Estimated by a model fitted to DFT

Calculations on a titanium aluminum carbide 312 (0001) [P63/mmc]/boron arsenate (100) [I-4] stack with estimated r²SCAN+rVV10 (remark: this method failed a lab check: work of separation) yield an interfacial work of separation of 4.5 J/m^2.

With estimated r²SCAN+rVV10, we obtain for a Zr5Te6(10-10) [P-3m1]/platinum monogermanide (011) [Pnma] stack an interfacial work of separation of 1.2 J/m^2.

Calculations on palladium(001) on yttrium monosilicide (010) with estimated r²SCAN+rVV10 (remark: this method has passed no lab check, and failed one on pairs that react) yield an interfacial work of separation of 3.7 J/m^2.

Calculations on P4/mmm TiAlN2(001) [rock salt (100)] on C2/m Gd3BiO3(20-1) with estimated r²SCAN+rVV10 (remark: this method failed a lab check: work of separation) yield an interfacial work of separation of 1.7 J/m^2.

With estimated r²SCAN+rVV10, we obtain for an iron platinum (001) [P4/mmm]/pentatitanium trisilicide (10-10) [P63/mcm] stack an interfacial work of separation of 4.7 J/m^2.

With estimated r²SCAN+rVV10, we obtain for Ru(0001) on KBr(110) (rock salt structure) (remark: this method failed a lab check: a work of adhesion's change between two substrates) an interfacial work of separation of 0.7 J/m^2.

With estimated r²SCAN+rVV10, we obtain for C2/m TaAs2(20-1) on Fm-3m PbS(100) (remark: this method failed a lab check: work of separation) an interfacial work of separation of 0.7 J/m^2.

Calculations on a Nb3B4(001) [Immm]/TcP3(100) [Pnma] stack with estimated r²SCAN+rVV10 (remark: this method failed a lab check: work of separation) yield an interfacial work of separation of 3.6 J/m^2.